Machine-learning estimates, not calculations

At the ML-estimated r2SCAN+rVV10 level, Im-3m Nb(110) on Pmmn Ag3Sn(100) shows a work per unit area to separate the interface into two free surfaces of 3.16 J m-2.
According to ML-estimated r2SCAN+rVV10, a tetragonal tungsten disilicide (101)/cubic BaMoO<sub>3</sub>(110) stack has a work per unit area to separate the interface into two free surfaces of 1.84 J m-2.
At the ML-estimated r2SCAN+rVV10 level, a 1T-PtTe<sub>2</sub>(0001)/C15 ScNi<sub>2</sub>(111) stack shows a work per unit area to separate the interface into two free surfaces of 2.27 J m-2.
According to ML-estimated r2SCAN+rVV10, a bcc molybdenum(100)/cubic Ba<sub>3</sub>SnO(111) stack has a work per unit area to separate the interface into two free surfaces of 2 J m-2.
At the ML-estimated r2SCAN+rVV10 level, a tetragonal Nb<sub>3</sub>Si<sub>2</sub>(110)/trigonal silica(01-11) stack (remark: this method failed a lab check: work of separation) shows a work per unit area to separate the interface into two free surfaces of 2.12 J m-2.
At the ML-estimated r2SCAN+rVV10 level, an orthorhombic palladium monosilicide (101)/trigonal CaZn<sub>2</sub>P<sub>2</sub>(0001) stack (remark: this method failed a lab check: work of separation) shows a work per unit area to separate the interface into two free surfaces of 1.28 J m-2.
According to ML-estimated r2SCAN+rVV10, P63/mmc Zn(0001) on Fm-3m TbN(100) (remark: this method failed a lab check: work of separation) has a work per unit area to separate the interface into two free surfaces of 1.13 J m-2.
According to ML-estimated r2SCAN+rVV10, a C15 HfMo<sub>2</sub>(110)/marcasite-type nickel diantimonide (110) stack has a work per unit area to separate the interface into two free surfaces of 3.76 J m-2.
At the ML-estimated r2SCAN+rVV10 level, a Cu3Au-type PaIr<sub>3</sub>(110)/tetragonal copper indium diselenide (103) stack (remark: this method failed a lab check: work of separation) shows a work per unit area to separate the interface into two free surfaces of 2.69 J m-2.
According to ML-estimated r2SCAN+rVV10, the B-ended molybdenum diboride (0001)–titanium nitride (001) interface (remark: this method has passed no lab check, and failed one on pairs that react) has a reversible work per unit area to separate the interface into two free surfaces of 2.24 J m-2.
At the ML-estimated r2SCAN+rVV10 level, a bcc molybdenum(100)/tetragonal KInTe<sub>2</sub>(211) stack (remark: this method failed a lab check: work of separation) shows a work per unit area to separate the interface into two free surfaces of 2.23 J m-2.
At the ML-estimated r2SCAN+rVV10 level, a L21 Co<sub>2</sub>FeAl(111)/orthorhombic palladium monogermanide (111) stack shows a work per unit area to separate the interface into two free surfaces of 3.56 J m-2.
At the ML-estimated r2SCAN+rVV10 level, P42/mnm V8N(100) on Fm-3m Ir(110) shows a work per unit area to separate the interface into two free surfaces of 6.5 J m-2.
According to ML-estimated r2SCAN+rVV10, a L21 Co<sub>2</sub>FeAl(111)/hexagonal CaIn<sub>2</sub>P<sub>2</sub>(0001) stack (remark: this method failed a lab check: work of separation) has a work per unit area to separate the interface into two free surfaces of 3.45 J m-2.
At the ML-estimated r2SCAN+rVV10 level, a cubic Ir<sub>3</sub>Ge<sub>7</sub>(110)/Mn5Si3-type Y<sub>5</sub>Si<sub>3</sub>(10-10) stack shows a work per unit area to separate the interface into two free surfaces of 3.03 J m-2.
At the ML-estimated r2SCAN+rVV10 level, a hexagonal LaGa<sub>2</sub>(10-11)/cubic tin telluride (100) stack (remark: this method failed a lab check: work of separation) shows a work per unit area to separate the interface into two free surfaces of 1.13 J m-2.
According to ML-estimated r2SCAN+rVV10, P42/nmc ZrO2(100) on Pnma BaI2(101) has a work per unit area to separate the interface into two free surfaces of 0.65 J m-2.
According to ML-estimated r2SCAN+rVV10, the hafnium germanate (001)–Cu<sub>3</sub>Au(111) interface (remark: this method failed a lab check: a work of adhesion's change between two substrates) has a reversible work per unit area to separate the interface into two free surfaces of 0.76 J m-2.
At the ML-estimated r2SCAN+rVV10 level, Pm-3m TiIr3(110) on P63/mmc Be(0001) shows a work per unit area to separate the interface into two free surfaces of 5.01 J m-2.
At the ML-estimated r2SCAN+rVV10 level, a cubic carbon(110)/stannite Cu<sub>2</sub>CdGeTe<sub>4</sub>(110) stack shows a work per unit area to separate the interface into two free surfaces of 1.54 J m-2.
According to ML-estimated r2SCAN+rVV10, a hexagonal LiPd(10-10)/Mn5Si3-type Y<sub>5</sub>Si<sub>3</sub>(10-10) stack has a work per unit area to separate the interface into two free surfaces of 3.04 J m-2.
At the ML-estimated r2SCAN+rVV10 level, P6/mmm HfB2(0001) on Pbcn W2C(010) shows a work per unit area to separate the interface into two free surfaces of 5.62 J m-2.
At the ML-estimated r2SCAN+rVV10 level, a fcc aluminum(110)/silica(110) (I-42d) stack (remark: this method failed a lab check: work of separation) shows a work per unit area to separate the interface into two free surfaces of 1.65 J m-2.
According to ML-estimated r2SCAN+rVV10, a trigonal hafnium ditelluride (0001)/orthorhombic dicesium trisulfide (110) stack (remark: this method failed a lab check: work of separation) has a work per unit area to separate the interface into two free surfaces of 0.26 J m-2.